Estimates, from a fitted model

ML-estimated bandgap of SnZn2SiP4 (I-4) is 1.96 eV at RT.
ML-estimated bandgap of Sr2Co0.08Cd0.92TeO6 is 3.49 eV at RT.
ML-estimated bandgap of ErTmS3 is 2.28 eV at RT.
ML-estimated bandgap of Al3KCdSe6 is 2.93 eV at RT.
ML-estimated bandgap of HfRb2Cl6 is 4.66 eV at RT.
ML-estimated bandgap of K2SnAs1.4Zr0.6S6 is 1.90 eV at RT.
ML-estimated bandgap of In3Sb2P is 0.27 eV at RT.
ML-estimated bandgap of NdIn3Te6 is 1.02 eV at RT.
ML-estimated bandgap of CaMg1.5Zn0.5N2 is 2.92 eV at RT.
ML-estimated bandgap of TlBr3 is 2.13 eV at RT.
ML-estimated bandgap of Ag2Sr3Ge2Se8 is 1.40 eV at RT.
ML-estimated bandgap of Sn3ZnCs2S8 is 2.66 eV at RT.
ML-estimated bandgap of AgAlSe1.9S0.1 is 2.25 eV at RT.
ML-estimated bandgap of ZnCu2SiTe0.4S3.6 is 2.56 eV at RT.
ML-estimated bandgap of Hg3AsSe4Cl is 2.32 eV at RT.
ML-estimated bandgap of IrNd3S7 is 1.68 eV at RT.